Estimated by a model fitted to DFT

ML-r2SCAN+rVV10 predicts that orthorhombic IrGe (001) on top of orthorhombic Cu$_2$GeTe$_3$ (121) has a work of separation W$_{sep}$ of 1.42 J/m2. ML-r2SCAN+rVV10 gives Cmcm YGe3(010) on Fm-3m HoS(100) a work of separation W$_{sep}$ of 2.26 J/m2. ML-r2SCAN+rVV10 gives orthorhombic Co$_2$Si (001) on top of tetragonal VNi$_3$ (001) a work of separation W$_{sep}$ of 5.18 J/m2. ML-r2SCAN+rVV10 predicts that cubic YbHg (111) on top of hexagonal Sc$_5$Si$_3$ (0001) has a work of separation W$_{sep}$ of 2.1 J/m2. ML-r2SCAN+rVV10 predicts that R-3m KBiS2(10-14) on Fm-3m NaCl(110) has a work of separation W$_{sep}$ of 0.37 J/m2. ML-r2SCAN+rVV10 predicts that Fd-3m PrPt2(100) on Fm-3m Al(110) has a work of separation W$_{sep}$ of 3.41 J/m2. ML-r2SCAN+rVV10 predicts that Cmcm NiB(010) on Pm-3m SrMg(111) has a work of separation W$_{sep}$ of 2.22 J/m2. ML-r2SCAN+rVV10 gives cubic ThRh$_3$ (100) on top of cubic Pd (111) a work of separation W$_{sep}$ of 3.79 J/m2. ML-r2SCAN+rVV10 gives the Rh (001)/Si-terminated Mo$_3$Si (110) (A15 type) interface (remark: this method has passed no lab check, and failed one on pairs that react) a work of separation W$_{sep}$ of 4.98 J/m2. ML-r2SCAN+rVV10 gives hexagonal MoC (10$\bar{1}$0) on top of tetragonal Mn$_2$Au (001) a work of separation W$_{sep}$ of 4.02 J/m2. ML-r2SCAN+rVV10 predicts that hexagonal Sm (0001) on top of hexagonal MoP (0001) has a work of separation W$_{sep}$ of 3.98 J/m2. ML-r2SCAN+rVV10 gives tetragonal Mo$_2$B (001) on top of cubic NdS (100) a work of separation W$_{sep}$ of 2.59 J/m2. ML-r2SCAN+rVV10 predicts that hexagonal Zn (0001) on top of tetragonal Cu$_2$CdSnTe$_4$ (103) (remark: this method failed a lab check: work of separation) has a work of separation W$_{sep}$ of 0.59 J/m2. ML-r2SCAN+rVV10 predicts that cubic Pt (111) on top of cubic BeSe (111)A (remark: this method failed a lab check: work of separation) has a work of separation W$_{sep}$ of 1.59 J/m2. ML-r2SCAN+rVV10 predicts that Ru(0001) on HfSi(111) (FeB structure) (remark: this method has passed no lab check, and failed one on pairs that react) has a work of separation W$_{sep}$ of 4.32 J/m2. ML-r2SCAN+rVV10 gives P63/mmc Ti(0001) on P-3m1 CaZn2P2(0001) (remark: this method failed a lab check: work of separation) a work of separation W$_{sep}$ of 2.74 J/m2. ML-r2SCAN+rVV10 predicts that tetragonal TiH$_2$ (112) on top of orthorhombic W$_2$C (101) has a work of separation W$_{sep}$ of 3.84 J/m2. ML-r2SCAN+rVV10 gives orthorhombic CaAg (010) on top of monoclinic Hf$_2$Te (001) a work of separation W$_{sep}$ of 0.98 J/m2. ML-r2SCAN+rVV10 gives Sc(0001) on MgO(110) (rock salt structure) (remark: this method failed a lab check: a work of adhesion's change between two substrates) a work of separation W$_{sep}$ of 2.44 J/m2. ML-r2SCAN+rVV10 predicts that orthorhombic Cr$_3$C$_2$ (001) on top of orthorhombic SrRuO$_3$ (010) has a work of separation W$_{sep}$ of 4.97 J/m2. ML-r2SCAN+rVV10 gives cubic Ni (100) on top of orthorhombic NiSi (001) a work of separation W$_{sep}$ of 4.31 J/m2. ML-r2SCAN+rVV10 gives cubic SrO (100) on top of trigonal Er$_2$O$_2$Se (01$\bar{1}$1) a work of separation W$_{sep}$ of 0.85 J/m2. ML-r2SCAN+rVV10 predicts that Im-3m V(111) on P63/mmc ZrNi3(10-10) has a work of separation W$_{sep}$ of 4.74 J/m2. ML-r2SCAN+rVV10 gives tetragonal TaP (103) on top of cubic V (100) a work of separation W$_{sep}$ of 4.18 J/m2. ML-r2SCAN+rVV10 predicts that hexagonal Ti$_3$AlC$_2$ (0001) on top of hexagonal CaIn$_2$P$_2$ (0001) (remark: this method failed a lab check: work of separation) has a work of separation W$_{sep}$ of 2.82 J/m2. ML-r2SCAN+rVV10 gives the Ce (111)/LaAlO$_3$ (11$\bar{2}$0) (rhombohedral perovskite type) interface (remark: this method failed a lab check: a work of adhesion's change between two substrates) a work of separation W$_{sep}$ of 1.85 J/m2. ML-r2SCAN+rVV10 predicts that P-3m1 PdTe2(0001) on I4/mmm La2BiO2(101) has a work of separation W$_{sep}$ of 1.2 J/m2. ML-r2SCAN+rVV10 predicts that trigonal Ti$_2$O (0001) on top of orthorhombic BaZnOS (010) (remark: this method failed a lab check: work of separation) has a work of separation W$_{sep}$ of 1.52 J/m2. ML-r2SCAN+rVV10 gives rhombohedral CuRhO$_2$ (01$\bar{1}$2) on top of tetragonal KGa$_3$ (112) a work of separation W$_{sep}$ of 1.6 J/m2. ML-r2SCAN+rVV10 gives monoclinic MoO$_2$ (10$\bar{1}$) on top of hexagonal NbSi$_2$ (0001) a work of separation W$_{sep}$ of 2.13 J/m2. ML-r2SCAN+rVV10 gives hexagonal Ti$_3$Al (0001) on top of rhombohedral PdCoO$_2$ (01$\bar{1}$5) a work of separation W$_{sep}$ of 5.03 J/m2. ML-r2SCAN+rVV10 gives GaSe (0001) [P$\bar{6}$m2] on top of tetragonal CaCrO$_4$ (100) a work of separation W$_{sep}$ of 0.3 J/m2.